rhombohedral B4Li7NiPd12 (R3, rhombohedral) by ML-DFT-r2SCAN → unscreened plasma energy of the conduction electrons 3.1 eV
tetragonal AgIr2Sr3 (P4/mmm, tetragonal) by ML-DFT-r2SCAN → unscreened plasma energy of the conduction electrons 4.1 eV